Task: estimate the ML-r2SCAN result for ScAl3Te6 (P4/n).
Answer: shear modulus 11.9 GPa

Q: What does ML-r2SCAN give for InMo3O6 (P-62m)?
A: The shear modulus is 27.4 GPa.

Task: estimate the ML-r2SCAN result for NbSc3N4 (R-3m).
Answer: shear modulus 177 GPa

Q: What does ML-r2SCAN+rVV10 give for Ga4Ho3 (Immm)?
A: The shear modulus is 58 GPa.